Machine-learning estimates, not calculations

- rutile GeO2 (space group P42/mnm), Ni on Ge's site next to Zn on Ge's site: ML-predicted HSE06 (remark: shallow levels aren't counted) (4-/3-) level relative to the valence band maximum 2.66 eV
- h-BN, complex formed by the B vacancy and Se on the N site (VB–SeN): ML-predicted HSE06 binding energy (Se_{N}[+] + V_{B}[2-] -> (Se_{N}–V_{B})[-], energy released on pairing) 6.11 eV
- rhombohedral perovskite LaAlO3, complex formed by C on the Al site and B on the La site (CAl–BLa): estimated HSE06 binding energy (B_{La}[2-] + C_{Al}[-] -> (B_{La}–C_{Al})[3-], energy released on pairing) 2.05 eV
- CuAu-I ordered InGaAs2 (space group P-4m2), vacancy of As next to interstitial Na, an ordered alloy: estimated HSE06 binding energy (V_{As}[+] + Na_{i}[+] + 2 e⁻ -> (V_{As}–Na_{i})[0], energy released on pairing) 0.38 eV
- wurtzite GaN (space group P63mc), F on N's site next to a vacancy of N: ML-HSE06 binding energy (F_{N}[0] + V_{N}[0] -> (F_{N}–V_{N})[0], energy released on pairing) 0.84 eV
- diamond-cubic Ge (space group Fd-3m), complex formed by vanadium in an interstitial position and an As substitutional: estimated HSE06 binding energy (As_{Ge}[+] + vanadium_{i}[+] -> (As_{Ge}–vanadium_{i})[2+], energy released on pairing) -0.13 eV
- sinoite (Si2N2O), complex formed by In on the Si site and Hf on the Si site (InSi–HfSi): surrogate HSE06 binding energy (Hf_{Si}[0] + In_{Si}[0] -> (Hf_{Si}–In_{Si})[0], energy released on pairing) 0.25 eV
- α-Al2O3, complex formed by Y on the Al site and Hf on the Al site (YAl–HfAl): ML-predicted HSE06 binding energy (Hf_{Al}[+] + Y_{Al}[+] -> (Hf_{Al}–Y_{Al})[2+], energy released on pairing) -0.1 eV
- diamond cubic Si, complex formed by H in an interstitial position and Co in an interstitial position (H_{i}–Co_{i}): surrogate HSE06 binding energy (Fermi level at the conduction band minimum, energy released on pairing) 1.21 eV
- monoclinic HfO2 (space group P21/c), Sn on Hf's site next to interstitial N: surrogate HSE06 binding energy (Sn_{Hf}[0] + N_{i}[3-] -> (Sn_{Hf}–N_{i})[3-], energy released on pairing) 0.41 eV
- zinc-blende GaAs (space group F-43m), complex formed by Sc on the Ga site and a Ga-on-As antisite defect (ScGa–GaAs): ML-predicted HSE06 binding energy (neutral defects, energy released on pairing) 0.32 eV
- AlAs (space group F-43m), Si hopping between interstitial positions, zinc-blende, 2+ charge state: estimated r²SCAN migration barrier 1.07 eV
- ZnTe (space group F-43m), vacancy-assisted diffusion of substitutional Nb on Zn sites, zinc-blende, 1+ charge state: ML-predicted r²SCAN migration barrier 1.57 eV
- molybdenite (MoS2) (space group P63/mmc), complex formed by Ti on the Mo site and Hf on the Mo site (TiMo–HfMo): ML-estimated HSE06 binding energy (Hf_{Mo}[2-] + Ti_{Mo}[-] -> (Hf_{Mo}–Ti_{Mo})[3-], energy released on pairing) -0.69 eV
- 4H-SiC (space group P63mc), N on C's site next to Y on C's site: surrogate HSE06 (remark: shallow levels aren't counted) (0/+) level relative to the valence band maximum 1.48 eV
- cubic Sc2O3 (space group Ia-3), complex formed by Mo on the Sc site and F on the O site (MoSc–FO): ML-HSE06 binding energy (F_{O}[-] + Mo_{Sc}[-] -> (F_{O}–Mo_{Sc})[2-], energy released on pairing) 1.03 eV
- CaF2 (space group Fm-3m), S hopping between interstitial positions, fluorite-type, neutral charge state: ML-predicted HSE06 migration barrier 0.69 eV
- ZnSe (space group F-43m), P migration by the vacancy mechanism, zinc-blende, on Se's site, paired with a vacancy of Se, charge +1: estimated HSE06 migration barrier 1.75 eV
- bixbyite In2O3, complex formed by Co in an interstitial position and Ti on the In site (Co_{i}–Ti_{In}): surrogate HSE06 binding energy (Ti_{In}[+] + Co_{i}[3+] -> (Ti_{In}–Co_{i})[4+], energy released on pairing) -0.73 eV
- low quartz (SiO2), complex formed by interstitial Si and S on the O site (Si_{i}–S_{O}): surrogate HSE06 (remark: shallow levels aren't counted) (2+/3+) level relative to the valence band maximum 0.06 eV
- HfZrO4 (space group Pc), complex formed by Mn in an interstitial position and Y on the Hf site (Mn_{i}–Y_{Hf}), an ordered alloy: ML-estimated HSE06 binding energy (Y_{Hf}[-] + Mn_{i}[4+] -> (Y_{Hf}–Mn_{i})[3+], energy released on pairing) 0.88 eV
- monoclinic ZrO2 (space group P21/c), vacancy of O next to a vacancy of O: ML-estimated HSE06 (remark: shallow levels aren't counted) (-/0) level relative to the valence band maximum 4.79 eV
- zinc-blende InP (space group F-43m), N on P's site next to a vacancy of In: ML-estimated HSE06 binding energy (N_{P}[0] + V_{In}[3-] -> (N_{P}–V_{In})[3-], energy released on pairing) 0.36 eV
- rutile (TiO2), complex formed by Cl on the O site and As on the O site (ClO–AsO): ML-HSE06 binding energy (As_{O}[7+] + Cl_{O}[+] -> (As_{O}–Cl_{O})[8+], energy released on pairing) -0.01 eV
- YOF (space group R-3m), Ti migration by the interstitial mechanism, rhombohedral, charge +2: ML-HSE06 migration barrier 1.77 eV
- β-Ga2O3, complex formed by N in an interstitial position and Al on the Ga site (N_{i}–Al_{Ga}): ML-estimated HSE06 binding energy (Al_{Ga}[0] + N_{i}[2+] + h⁺ -> (Al_{Ga}–N_{i})[3+], energy released on pairing) 0.03 eV
- TiN (space group Fm-3m), vacancy-assisted diffusion of substitutional B on Ti sites, rock-salt: estimated r²SCAN migration barrier 2.98 eV
- wurtzite AlN (space group P63mc), Cl on N's site next to S on N's site: estimated HSE06 binding energy (neutral defects, energy released on pairing) 0.24 eV
- β-Si3N4, complex formed by Y on the Si site and Na on the Si site (YSi–NaSi): surrogate HSE06 binding energy (Fermi level at the valence band maximum, energy released on pairing) 1.27 eV
- alpha-SnO, complex formed by Ti on the Sn site and Ga on the Sn site (TiSn–GaSn): ML-predicted HSE06 binding energy (Ga_{Sn}[-] + Ti_{Sn}[0] -> (Ga_{Sn}–Ti_{Sn})[-], energy released on pairing) -0.01 eV
- InGaZnO4 (space group P2/m), complex formed by Y on the In site and Al on the In site (YIn–AlIn), an ordered alloy: surrogate HSE06 binding energy (Al_{In}[0] + Y_{In}[0] -> (Al_{In}–Y_{In})[0], energy released on pairing) 0.09 eV
- HfSiO4 (space group I41/amd), P hopping between interstitial positions, zircon-type, 1+ charge state: surrogate r²SCAN migration barrier 1.1 eV